These calculated values have been blurred a little, so none is exact

According to approximate HSE06 hybrid DFT, a complex of antisite C on the Si sublattice and a vacancy on the Si sublattice in 4H-silicon carbide (remark: C_Si–v_Si(+1) can rearrange into a lower defect; C_Si–v_Si can rearrange into a lower defect) has a trap level Et − Ev (+1/0) of 0.5 eV.

According to approximate HSE06 hybrid DFT, a complex of substitutional Sr on the Hf site and a Cu interstitial in monoclinic hafnium oxide (P2_1/c) (remark: the host may rearrange around Sr_Hf–Cu_i(-3)) has a trap level Et − Ev (−1/−3) of 5.06 eV.